Q: What does ML-PBEsol give for Ti3Sb2O9 in Cmmm?
A: The G is 67 GPa.

Task: estimate the ML-r2SCAN result for amorphous La0.8Zr0.2O1.6 (remark: a learned potential made the glass).
Answer: εs 26.4

Q: What does ML-r2SCAN+rVV10 give for the Au (100)/1L-TiS3 junction?
A: The Wad (unrelaxed) is 0.71 J/m^2.

Q: What does ML-HSE06 give for the (301) surface plane of magnesium niobium nitride Mg2NbN3 in Imm2 (from the bulk band edges)?
A: The ionization energy is 4.79 eV.

Task: estimate the ML-r2SCAN+rVV10 result for amorphous Hf64Ti18La18 oxide (remark: a learned potential made the glass).
Answer: energy of formation -3.69 eV per atom

Task: estimate the ML-r2SCAN+rVV10 result for In2La6ON(311) surface in Fm-3m.
Answer: surface formation energy 1.22 J/m^2

Task: estimate the ML-r2SCAN result for the indium hafnium oxide In2HfO5 in P42/mnm.
Answer: static dielectric constant κ 15.1

Q: What does ML-r2SCAN give for the Tb-Cu-Zn compound Tb3CuZn3 in C2/m?
A: The ρ(300 K) is 95 μΩ cm.

Q: What does ML-r2SCAN+rVV10 with HSE06 band edges give for the hexagonal Co (10-11)/orthorhombic ZnSb (010) interface (remark: this method failed a lab check)?
A: The ΦBn is 0.53 eV.

Q: What does ML-r2SCAN give for the (012) surface of InGa4P5 in Amm2?
A: The ionization energy is 5.53 eV.

Task: estimate the ML-r2SCANh result for VPaSiO6 in P21.
Answer: optical dielectric constant 4.40

Task: estimate the ML-r2SCAN+rVV10 result for the Ni (001)/Ta2O5 (100) interface (remark: this method failed a lab check).
Answer: W_sep 1.51 J/m^2

Q: What does ML-r2SCAN+rVV10 give for amorphous In0.67P0.33O1.83 (remark: a learned potential made the glass)?
A: The volumetric mass density is 5.40 g/cm3.

Task: estimate the ML-r2SCAN+rVV10 with HSE06 band edges result for O vacancy in MgAs2O4 in P21/c (in the growth that favours it most) (remark: further charges may be stable).
Answer: formation energy ΔEf with the Fermi level at the center of the bandgap 2.01 eV

Q: What does ML-r2SCAN+rVV10 give for amorphous Al49B39P12 oxide (remark: a learned potential made the glass)?
A: The volumetric mass density is 2.49 g/cm3.

Task: estimate the ML-r2SCAN result for amorphous silicon yttrium lanthanum oxynitride (La/(Si+Y+La) = 0.16, Y/(Si+Y+La) = 0.15, N/(N+O) = 0.3) (remark: a learned potential made the glass).
Answer: predicted E_gap (incl. tail states) 3.47 eV